These calculated values have been blurred a little, so none is exact.

Approximate r2SCAN (VASP, relaxed, force limit: 0.01, spin orbit: False) puts the shift of the electron barrier for the indium dopant replacing silicon at site 1 of atomic plane 2 (coordinated by 4 Si) at the interface between silicon and amorphous Ti0.50Si0.50, sample 10 at 0.30 eV.
For indium replacing silicon at site 1 (surrounded by 1 Hf and 4 Si) in atomic plane 1 of sample 4 of an amorphous Hf0.50Si0.50 contact on silicon, approximate r2SCAN (VASP, relaxed, spin orbit: False) gives the shift of the electron barrier as about 0.0 eV.
Going by approximate r2SCAN (Ansatz, on VASP's structure), the shift of the electron barrier for the Al-for-Si substitution in layer 3 of a-Ti0.50(Si,Ge)0.50/Si0.5Ge0.5 interface sample 3 (site 1, NN: 2 Ge + 2 Si) should be about 0.30 eV.
Density functional theory with approximate HSE06 with spin–orbit coupling puts the shift of the electron barrier for antimony replacing silicon at site 3 (surrounded by 1 Mo and 4 Si) in atomic plane 2 of sample 1 of an amorphous Mo0.33Si0.67 contact on silicon at about 0.3 eV.
In the case of P replacing Ge at site 6 of an amorphous Ti0.50(Si,Ge)0.50 film in contact with Si0.5Ge0.5 (sample 4, coordination: 7 Ti, 1 Ge, 1 Si), the shift of the electron barrier from approximate HSE06 (VASP, unrelaxed) is 0.1 eV.
The predicted shift of the electron barrier for the gallium dopant replacing silicon at site 2 of atomic plane 3 (coordinated by 4 Si) at the interface between silicon and amorphous Ti0.50Si0.50, sample 1, using approximate HSE06 with spin–orbit coupling, is 0.4 eV.
System: the boron interstitial at site 1 (3 Ti and 5 Ge neighbours) in an amorphous Ti0.50Ge0.50 contact layer on germanium (sample 2); functional: approximate HSE06 (VASP, unrelaxed, k points: 2); shift of the electron barrier: about -0.1 eV.
For the indium dopant replacing silicon at site 1 of atomic plane 2 (coordinated by 4 Si) at the interface between silicon and amorphous Ti0.50Si0.50, sample 17, the approximate r2SCAN (VASP, relaxed) shift of the electron barrier is about 0.14 eV.
